These calculated values have been blurred a little, so none is exact

Crystal, Space group, System, Method, Remark, Result
monoclinic ZrO2, -, Ta in place of one Zr atom next to substitutional Y on the Zr sublattice, approximate HSE06, -, binding energy associated with Ta_Zr(+1) + Y_Zr(0) → Ta_Zr–Y_Zr(+1) 0.02 eV
alpha-SnO, P4/nmm, Ga on the Sn sublattice as a nearest neighbour of substitutional Ga on the Sn site, approximate HSE06, -, binding energy evaluated at the valence band's top 0.37 eV
bixbyite Sc2O3, -, Si replacing a Sc atom next to a missing O atom, approximate HSE06, -, fixed-charge binding energy (q = +1) 0.24 eV
"Hf0.5Zr0.5O2 in hafnia's polar orthorhombic form, with Hf and Zr in alternate (001) planes", -, complex of substitutional fluorine on the oxygen sublattice and nitrogen in place of one oxygen atom, approximate HSE06, -, defect-pair binding energy for F_O(-1) + N_O(-1) → F_O–N_O(-2) 0.15 eV
wurtzite BeO, -, B in place of one Be atom next to a H_i interstitial, approximate HSE06, B_Be–H_i(-4) may not be converged, binding energy of the -4 complex 0.85 eV
rutile GeO2, -, 1NN complex of Si on the Ge sublattice with N at a site normally held by O, approximate HSE06, -, binding energy for all-neutral constituents 0.12 eV
α-quartz SiO2, -, first-neighbour pair formed by one Ge atom in place of a host Si atom and B occupying one Si site, approximate HSE06, -, binding energy (positive if they attract) (B_Si(-1) + Ge_Si(0) → B_Si–Ge_Si(-1)) -0.02 eV
wurtzite GaN, P63mc, F on N's site next to Fe on Ga's site, approximate HSE06, -, "binding energy, neutral complex from neutral partners 1.67 eV"
theta-Al2O3, -, fluorine in place of one oxygen atom paired with a fluorine atom occupying an oxygen site, approximate HSE06, -, energy gain upon F_O(+1) + F_O(+1) → F_O–F_O(+2) -0.15 eV
zinc-blende AlAs, F-43m, nearest-neighbor pair of a H_i interstitial and a vacancy on the Al site, approximate HSE06, v_Al–H_i can rearrange into a lower defect; v_Al can rearrange into a lower defect, neutral complex dissociation energy 2.77 eV
rock-salt MgO, -, substitutional Ti on the Mg sublattice paired with the Mg vacancy, approximate HSE06, -, complex binding energy for total charge +1 1.6 eV
monoclinic HfO2, -, first-neighbour pair formed by Ba substituting for Hf and one H atom in an interstitial position, approximate HSE06, -, reaction energy gain for Ba_Hf(-2) + H_i(+1) → Ba_Hf–H_i(-1) 0.64 eV